Properties predicted by machine learning (not simulated directly).

Fm-3m Au(100)/Fd-3m MgSc2S4(100) interface
functional: ML-r2SCAN+rVV10 with HSE06 band edges
remark: this method failed a lab check
φBn: 0.47 eV

Fd-3m Ti2C(111) on P3121 GaPO4(10-12)
functional: ML-r2SCAN+rVV10 with HSE06 band edges
remark: this method failed a lab check
φBn: 1.47 eV

Pm-3m SrTl(110) on Cmc21 Bi2SiO5(110)
functional: ML-r2SCAN+rVV10 with HSE06 band edges
remark: this method failed a lab check
φBn: 0.38 eV

P6_3/mcm Ti5Si3(10-10)/I4_1/amd HfSiO4(100) interface
functional: ML-r2SCAN+rVV10 with HSE06 band edges
remark: this method failed a lab check
φBn: 1.95 eV

Pm-3m HoTl(110)/Imma BaPbO3(100) interface
functional: ML-r2SCAN+rVV10 with HSE06 band edges
remark: this method failed a lab check; 4f levels left out
φBn: -1.02 eV

Fm-3m Al(110)/Pbam PbZrO3(001) interface, coincidence cell 2
functional: ML-r2SCAN+rVV10 with HSE06 band edges
remark: this method failed a lab check
φBn: 0.29 eV

Fm-3m DyH2(111)/R-3m Bi2Se3(0001) interface
functional: ML-r2SCAN+rVV10 with HSE06 band edges
remark: this method failed a lab check; 4f levels left out
φBn: -0.89 eV

Fm-3m Pt(100)/P4_2/mnm FeF2(110) interface
functional: ML-r2SCAN+rVV10 with HSE06 band edges
remark: this method failed a lab check
φBn: 2.46 eV

Fd-3m ZrW2(111)/F-43m BN(100) interface, coincidence cell 2
functional: ML-r2SCAN+rVV10 with HSE06 band edges
remark: this method failed a lab check
φBn: 2.93 eV

P6_3/mmc Zr2InN(0001)/F-43m InAs(111)A interface
functional: ML-r2SCAN+rVV10 with HSE06 band edges
remark: this method failed a lab check
φBn: -0.20 eV

Pm-3m LaB6(111)/R-3c TeO3(01-12) interface
functional: ML-r2SCAN+rVV10 with HSE06 band edges
remark: this method failed a lab check
φBn: -0.02 eV

Pm-3m ScAl3(110)/F-43m InP(110) interface
functional: ML-r2SCAN+rVV10 with HSE06 band edges
remark: this method failed a lab check
φBn: 0.43 eV

P63/mmc Dy(0001) on P4/nmm SnO(001)
functional: ML-r2SCAN+rVV10 with HSE06 band edges
remark: this method failed a lab check; 4f levels left out
φBn: -0.15 eV

Im-3m Ta(110)/F-43m ZnSe(100) interface
functional: ML-r2SCAN+rVV10 with HSE06 band edges
remark: this method failed a lab check
φBn: 1.20 eV

P63/mmc Dy(10-11) on F-43m BN(110)
functional: ML-r2SCAN+rVV10 with HSE06 band edges
remark: this method failed a lab check; 4f levels left out
φBn: 2.84 eV

I4/mmm ZrH2(101)/Fm-3m CeO2(111) interface
functional: ML-r2SCAN+rVV10 with HSE06 band edges
remark: this method failed a lab check
φBn: 0.75 eV

Pm-3m LaMg(110) on I4/mmm Bi2O2Te(103)
functional: ML-r2SCAN+rVV10 with HSE06 band edges
remark: this method failed a lab check
φBn: -0.52 eV

Pm-3m CuAu3(111)/P-3m1 Hf2N2S(0001) interface
functional: ML-r2SCAN+rVV10 with HSE06 band edges
remark: this method failed a lab check
φBn: 0.19 eV

Pm-3m LaSn3(110)/Fm-3m Li3Sb(111) interface
functional: ML-r2SCAN+rVV10 with HSE06 band edges
remark: this method failed a lab check
φBn: 0.69 eV

Pbcn FeAl3Si2(001)/F-43m SiC(110) interface
functional: ML-r2SCAN+rVV10 with HSE06 band edges
remark: this method failed a lab check
φBn: 0.55 eV

I4/mmm Pt2Si(100) on P-3m1 La2O3(0001)
functional: ML-r2SCAN+rVV10 with HSE06 band edges
remark: this method failed a lab check
φBn: 2.50 eV

Fm-3m LaMg3(110)/Ibam SiSe2(010) interface
functional: ML-r2SCAN+rVV10 with HSE06 band edges
remark: this method failed a lab check
φBn: 0.63 eV

Pnnm NiSb2(110) on Pnma Nd2S3(101), fit 3
functional: ML-r2SCAN+rVV10 with HSE06 band edges
remark: this method failed a lab check; 4f levels left out
φBn: 0.21 eV

C2/c Cu6Sn5(100)/C2/m As2Te3(100) interface
functional: ML-r2SCAN+rVV10 with HSE06 band edges
remark: this method failed a lab check
φBn: 0.19 eV